Estimates, from a fitted model

For each compound: ML-estimated forbidden gap [electron volts]; ML-estimated incompressibility [gigapascals]; ML-estimated thermal conductivity κ [W/(cm K)]
VSCl, 1.4 29 0.0498
Bi₃GaCuSe₇, 0.8 41 0.0066
C₈H₁₂CuAs₆O₆, 2.5 13 0.0257
Pb2W0.92Mo0.08O5, 3.9 33 0.0111
Zr0.51Sb1.49N3.03O0.12, 1.8 75 0.0403
CaRe₂Bi₂O₈, 0.9 100 0.0164
RbAg₅Te₃, 0.61 35 0.00193
Na₂SrSiSe₄, 3.3 30 0.0108
AgSbPbSe₁.₇S₁.₃, 1.2 35 0.00327
LaSc0.5Fe0.5O3, 2.4 170 0.0377
Tl₂.₁Ga₀.₉AsSe₃, 1.5 23 0.00339
BaZnSnO₄ (Ama2), 3.7 90 0.0245
Lu0.25Nd0.75VO4, 3.5 120 0.060
Cd₀.₆₂Ga₀.₃₈O (Fm3̄m), 2.5 150 0.061
BaSi2Te2S3, 2.7 26 0.0113
Cu₂NiSnSe₃.₇O₀.₃, 1.0 62 0.0168